All results below come from a machine-learned surrogate that estimates what the named method would give; none is a calculation or measurement. Some random noise has been added.

System: the Cu(111)/rock salt-type ZrN(110) interface with N at 10.1 atoms per nm² (remark: this method has passed no lab check, and failed one on pairs that react); functional: estimated r2SCAN+rVV10; relaxed work of separation (cost per unit area of detaching the film, with the impurity on the more favourable face): 3.0 J/m².
Note that the estimated r2SCAN work of separation (relaxed, with the impurity staying on whichever surface gives the lower energy) for the Mo(110)/TiO2-ended cubic perovskite-type SrTiO3(001) interface with 0.56 ML of O (remark: not checked against measurements) is about 1.0 J/m².
The short answer is that the estimated r2SCAN+rVV10 work of adhesion (energy per area to part the interface into relaxed surfaces, leaving the impurity where the energy is lower) for a film of Na(110) on ZrO2(210) (polar orthorhombic hafnia structure) with 6.9e14 P atoms per square centimetre at the interface (remark: this method failed a lab check: a work of adhesion's change between two substrates) is about 0.92 J/m2.
With exchange and correlation described by estimated r2SCAN, the separation energy per unit area (after relaxation, impurity kept on the side that minimizes the energy) for Nb(110)/Mo2C(111) (ζ-Fe2N structure) with 1.0e15 H atoms per square centimetre between film and substrate (remark: not checked against measurements) is 2.6 J/m².
System: Sn(100) on anti-anatase-type Mo2N(101) with H at 1.12 monolayer coverage trapped beneath the film (remark: not checked against measurements); functional: estimated r2SCAN; impurity-modified work of separation: 0.3 J/m2.
Question: For the Co(0001)/In2O3(01-12) (corundum structure) junction incorporating 4.7 atoms of S per square nanometre (remark: this method failed a lab check: a work of adhesion's change between two substrates), what is the work of separation (relaxed separated slabs minus the joined interface, per unit area, with the impurity on its preferred side) in estimated r2SCAN+rVV10? Answer: about 0.69 J/m².
What does estimated r2SCAN+rVV10 give for the relaxed separation work (lower of the values for leaving the impurity on the film or on the substrate) of Ta(110) on Nb2O5(111) (B-type pentoxide structure) with 1/4 ML of O trapped beneath the film (remark: this method failed a lab check: a work of adhesion's change between two substrates)? about 2.1 J/m².
The estimated r2SCAN+rVV10 relaxed film-substrate work of separation for the Re(0001)/anti-anatase-type Mo2N(001) junction incorporating 1.4e15 B atoms per square centimetre (remark: this method has passed no lab check, and failed one on pairs that react) is 4.3 J/m².
With estimated r2SCAN+rVV10, the relaxed film-substrate work of separation for Cu(001) on ZrN(001) (rock salt structure) with 10.7 atoms/nm² of Zr trapped beneath the film (remark: this method has passed no lab check, and failed one on pairs that react) is 3.8 J/m².
Property: relaxed work of separation (cost per unit area of detaching the film, with the impurity on the more favourable face); system: Ag(111)/RuO2(110) (rutile structure) with 9.4 B atoms per square nanometre between film and substrate (remark: this method has passed no lab check, and failed one on pairs that react); estimated r2SCAN+rVV10 value: 0.88 J/m².
The relaxed work of separation (impurity left on the energetically preferred surface) for the Cu(001)/CoSi(110) (FeSi structure) interface after the addition of 9.2 atoms of N per square nanometre (remark: this method has passed no lab check, and failed one on pairs that react), according to estimated r2SCAN+rVV10, is about 1.81 J/m².
Turning to Rh(001) on polar orthorhombic hafnia-type ZrO2(100) with an amount of C equivalent to 0.85 ML where the two meet (remark: not checked against measurements), the estimated r2SCAN relaxed work of separation (impurity left on the energetically preferred surface) amounts to 0.28 J/m2.
Applied to the Al(111)/C49-type HfSi2(111) boundary decorated with H at a coverage of 0.44 ML (remark: not checked against measurements), estimated r2SCAN gives the separation energy per unit area (after relaxation, impurity kept on the side that minimizes the energy) as 0.99 J/m2.
